A fitted model's guesses for real and hypothetical materials (not calculations)

Calculations on CoNi7 in P-6m2 with ML-r²SCAN yield a resistivity ρ at 300 K of 3.12 uOhm cm. Calculations on ZrRu in No. 62 with ML-r²SCAN yield a resistivity ρ at 300 K of 28.8 uOhm cm. Calculations on Sc9Zn7Co5Mo6 in No. 6 with ML-PBEsol+SOC yield a resistivity ρ at 300 K of 133 uOhm cm. Calculations on SrNi4Bi2 in No. 136 with ML-r²SCAN yield a resistivity ρ at 300 K of 38.9 uOhm cm.